Estimates, from a fitted model

For each compound: ML-estimated band gap [electron-volts]; ML-estimated atomic volume Ω [Å³/atom]; ML-estimated thermal conductivity k [W/mK]; ML-estimated enthalpy of formation [eV per atom]
CuAlTe0.38S1.62 | 2.93 19.86 2.37 -0.88
Tb4Se3O4 | 1.82 18.25 3.22 -3.06
Ca10Bi6Si16O51 | 4.24 12.97 1.76 -2.88
MgCu2SO6 | 3.05 11.51 2.89 -1.65
Mg2SiSe4 | 3.02 23.2 1.66 -1.12
InCu3FeTe4 (P-43m) | 1.01 25.3 2.63 -0.21
K2Hg3Se4 | 1.86 28.9 0.427 -0.67
K2CdAg2Sb2 | 0.74 29.6 0.86 -0.34
Ba2AgGe3 | 0.33 27.8 1.09 -0.60
H2In2GeSe6 | 2.16 24.4 1.36 -0.39
Fe0.4Cd3.6Te3Se | 1.47 31.0 1.27 -0.50
Bi1.88Al0.12S3 | 1.27 25.0 0.67 -0.38
Gd2TiNiO6 | 2.68 11.62 2.46 -3.18
Ba3MoO6 | 3.03 16.78 1.27 -2.78
LiCa0.85Ba0.15Bi | 0.56 26.8 1.82 -0.90
Rb2Hg2PdF8 (C2/m) | 2.97 17.41 0.83 -2.04